Surrogate-model predictions

Ta occupying one Si site next to interstitial Cr in beta-Si3N4 was studied in surrogate HSE06, where its complex binding energy, Ta_Si(-1) + Cr_i(0) → Ta_Si–Cr_i(-1) equals 1.77 eV.
Within ML-estimated HSE06, As substituting for Hf in the first coordination shell of the Ti_Hf substitutional defect in monoclinic HfO2 (P21/c) is found to have a complex binding energy for total charge -2 of 0.01 eV.
An extra Cu atom between lattice sites and an extra Na atom between lattice sites side by side in bromellite (BeO) was studied in ML-estimated HSE06, where its equilibrium binding energy at mid-gap equals -0.53 eV.
A complex of a vacant Ga site and an extra, interstitial Mn atom in wurtzite GaN was studied in ML-HSE06, where its pair binding energy at total charge -2 equals 4.18 eV.
Within ML-predicted HSE06, a N vacancy beside a Si_N substitution in wurtzite AlN is found to have a binding energy (positive if they attract) (Si_N(+2) + v_N(+2) → Si_N–v_N(+4)) of -0.39 eV.
Within ML-predicted HSE06, one Cl atom in place of a host O atom as a nearest neighbour of an interstitial H atom in rutile GeO2 (P42/mnm) is found to have a binding energy in the neutral charge state of -0.11 eV.
Interstitial F next to interstitial Li in silicon was studied in surrogate HSE06, where its fixed-charge binding energy (q = 0) equals 0.89 eV.
Within ML-estimated HSE06, a nearest-neighbor pair of Mg substituting for Si and a B atom occupying a C site in 4H-SiC (P63mc) is found to have an energy gain upon B_C(0) + Mg_Si(0) → B_C–Mg_Si(0) of 1.4 eV.
Nb at a Hf site paired with Sc replacing a Hf atom in HfSiO4 (I41/amd) was studied in ML-HSE06, where its binding energy for Nb_Hf(+1) + Sc_Hf(0) → Nb_Hf–Sc_Hf(+1) equals 0.04 eV.
The Hf-on-Al substitution as a nearest neighbour of Cd substituting for Al in α-Al2O3 was studied in ML-predicted HSE06, where its complex binding energy, Cd_Al(0) + Hf_Al(+1) → Cd_Al–Hf_Al(+1) equals 0.24 eV.
Within surrogate HSE06, a complex of Sc on the Ge sublattice and one Sc atom in place of a host Si atom at nearest-neighbour separation in SiGe, ordered as zinc blende (the real alloy is random) is found to have a binding energy (positive if they attract) (Sc_Ge(-1) + Sc_Si(-1) → Sc_Ge–Sc_Si(-2)) of -0.38 eV.
Within ML-predicted HSE06, the nearest-neighbour configuration of a vacancy on the O sublattice and P at a site normally held by O in rutile SnO2 is found to have a binding energy of the complex formed via P_O(+1) + v_O(+2) → P_O–v_O(+3) of 0.25 eV.
Within ML-estimated HSE06, Ga occupying one Cd site immediately neighbouring F on the Te sublattice in zinc-blende CdTe is found to have a binding energy of the complex formed via F_Te(-1) + Ga_Cd(+1) → F_Te–Ga_Cd(0) of 0.63 eV.
Within ML-estimated HSE06, one Ti atom in place of a host Ga atom with the Mn_i defect as its nearest neighbour in InGaZnO4 (P2/m) (an ordered alloy) is found to have a binding energy evaluated at the conduction band's bottom of 0.12 eV.
Within ML-predicted HSE06, Be occupying one C site and one Cu atom in an interstitial position on neighbouring sites in cubic diamond (C) is found to have a binding energy (positive if they attract) (Be_C(-2) + Cu_i(+1) → Be_C–Cu_i(-1)) of 3.87 eV.
Within surrogate HSE06, Ca on the Zr site next to a W atom occupying a Zr site in HfZrO4 (Pc) (an ordered alloy) is found to have a pair binding energy at total charge -3 of -0.2 eV.